Estimates for ideal, clean interfaces

At the estimated r2SCAN+rVV10 level, LaPd3 (111) [Pm-3m] deposited on PtGe (011) [Pnma] shows a work of separation of 2.41 J/m².
At the estimated r2SCAN+rVV10 level, R-3m PtTe(0001) on I4/mcm CoSn2(101) shows a work of separation of 0.67 J/m².
According to estimated r2SCAN+rVV10, Al (110) [Fm-3m] deposited on Ti3Se4 (10-10) [P63/m] has a work of separation of 1.33 J/m².
At the estimated r2SCAN+rVV10 level, Sb2S3 (101) [Pnma] deposited on CuInS2 (110) [I-42d] shows a work of separation of 0.35 J/m².
According to estimated r2SCAN+rVV10, KSmS2 (10-14) [R-3m] deposited on InP (100) [F-43m] has a work of separation of 0.74 J/m².
At the estimated r2SCAN+rVV10 level, a Hf (0001) coating on Si-terminated A15-structured V3Si (111) (remark: this method has passed no lab check, and failed one on pairs that react) shows a work of separation of 4.02 J/m².
At the estimated r2SCAN+rVV10 level, LaS (100) [Fm-3m] deposited on RbAgO (110) [I4/mmm] (remark: this method failed a lab check: work of separation) shows a work of separation of 0.99 J/m².
At the estimated r2SCAN+rVV10 level, ZrTe3 (001) [P21/m] deposited on Ba3V2O8 (0001) [R-3m] (remark: this method failed a lab check: work of separation) shows a work of separation of 0.28 J/m².
At the estimated r2SCAN+rVV10 level, a Pt (111) coating on Al2O3 (100) (β-gallia type) (remark: this method failed a lab check: a work of adhesion's change between two substrates) shows a work of separation of 0.67 J/m².
According to estimated r2SCAN+rVV10, an Ir (111) coating on molybdenum disilicide-structured WSi2 (110) (remark: this method has passed no lab check, and failed one on pairs that react) has a work of separation of 4.75 J/m².
At the estimated r2SCAN+rVV10 level, HfMo2 (100) [Fd-3m] deposited on TbAs (100) [Fm-3m] shows a work of separation of 2.56 J/m².
According to estimated r2SCAN+rVV10, ScPt (110) [Pm-3m] deposited on Mg2Sn (111) [Fm-3m] (remark: this method failed a lab check: work of separation) has a work of separation of 1.38 J/m².
According to estimated r2SCAN+rVV10, AlB2 (0001) [P6/mmm] deposited on C (110) [Fd-3m] (remark: this method failed a lab check: work of separation) has a work of separation of 4.45 J/m².
At the estimated r2SCAN+rVV10 level, Cmc21 MoP2(010) on P42/mnm MoO2(100) shows a work of separation of 1.51 J/m².
At the estimated r2SCAN+rVV10 level, La2Zr2O7 (110) [Fd-3m] deposited on LiBr (110) [Fm-3m] shows a work of separation of 0.62 J/m².
According to estimated r2SCAN+rVV10, Pb(111) on Ti-ended Ti2SnC(0001) (211 MAX structure) (remark: this method has passed no lab check, and failed one on pairs that react) has a work of separation of 2.62 J/m².